Machine-learning estimates, not calculations

Task: estimate the surrogate HSE result for substitutional Sc on the Hf site next to substitutional Si on the O site in monoclinic HfO2.
Answer: association energy for neutral defects (energy released on pairing) 3.08 eV

Q: What does estimated HSE give for substitutional Li on the C site next to the H interstitial in 4H-SiC?
A: The association energy for Fermi level in the middle of the gap (energy released on pairing) is 2.61 eV.